Surrogate-model predictions

estimated HSE run on cubic diamond (carbon), F at a substitutional site next to a C interstitial finished: binding energy (positive if they attract) (F_C(-1) + C_i(-1) → F_C–C_i(-2)) = 5.81 eV
surrogate HSE run on monoclinic hafnium oxide (P2_1/c, No. 14), Hf-site Ti next to Ni in an interstitial position finished: binding energy (positive if they attract) (Ti_Hf(0) + Ni_i(+3) → Ti_Hf–Ni_i(+3)) = 0.43 eV
ML-predicted HSE run on gallium nitride, N-site Cl next to O in an interstitial position finished: binding energy (positive if they attract) (Cl_N(+2) + O_i(0) → Cl_N–O_i(+2)) = 0.08 eV
ML-predicted HSE run on rutile germanium dioxide, missing Ge atom next to Mn in an interstitial position finished: binding energy (positive if they attract) (between neutral defects) = 7.78 eV
surrogate HSE run on silicon, As at a substitutional site next to O at a substitutional site finished: binding energy (positive if they attract) (As_Si(+1) + O_Si(-1) → As_Si–O_Si(0)) = 1.62 eV
ML-HSE run on α-quartz silica (P3_221, No. 154), Si-site Sc next to an O interstitial finished: binding energy (positive if they attract) (Sc_Si(-1) + O_i(-1) → Sc_Si–O_i(-2)) = -0.43 eV
surrogate HSE run on bixbyite indium oxide (Ia-3, No. 206), O-site F next to O-site P finished: binding energy (positive if they attract) (F_O(+1) + P_O(+1) → F_O–P_O(+2)) = -0.04 eV
ML-HSE run on 4H-silicon carbide, C-site Lu next to a missing Si atom finished: binding energy (positive if they attract) (Lu_C(+2) + v_Si(0) → Lu_C–v_Si(+2)) = 5.34 eV
estimated HSE run on monoclinic ordered Hf0.5Zr0.5O2 (Pc, No. 7), Zr-site Ag next to O-site Se, an ordered alloy finished: binding energy (positive if they attract) (Ag_Zr(-3) + Se_O(0) → Ag_Zr–Se_O(-3)) = 0.82 eV
surrogate HSE run on monoclinic gallium oxide, Ga-site Ba next to Ga-site Zr finished: binding energy (positive if they attract) (Fermi level at mid-gap) = 0.53 eV
ML-predicted HSE run on α-alumina, O-site F next to Ni in an interstitial position finished: binding energy (positive if they attract) (F_O(-1) + Ni_i(-1) + e⁻ → F_O–Ni_i(-3)) = 1.53 eV
ML-estimated HSE run on aluminum nitride, N-site P next to a N interstitial finished: binding energy (positive if they attract) (Fermi level at the valence band's top) = 2.05 eV
ML-estimated HSE run on monoclinic zirconia (P2_1/c, No. 14), Zr-site Al next to Zr-site W finished: binding energy (positive if they attract) (Al_Zr(0) + W_Zr(+2) → Al_Zr–W_Zr(+2)) = 0.36 eV